Within ML-r2SCAN and r2SCAN+rVV10, Ir2Cd2Zn4Se9 (P-421m, No. 113) is found to have a lattice contribution to the permittivity ε_latt of 2.8.